amorphous Ta0.67P0.33O2.5 / ML-r2SCAN with HSE06's shift (remark: a learned potential made the glass; this method failed a lab check) / estimated Tauc band gap 4.74 eV